Zr$_{6}$BCl$_{14}$ (space group No. 64) / ML-r2SCAN meta-GGA / hole density of states mass 5 m_e
neptunium titanium hydride NpTiH$_{3}$ (space group No. 131) / ML-r2SCAN meta-GGA / width of hyperbolic range 0.00 eV